Surrogate-model predictions

Mo2GaC (10-10) [P6_3/mmc] covered by Ti3B4 (001) [Immm] was studied in ML-estimated r2SCAN+rVV10, where its work of separation per unit area equals 4 J/m^2.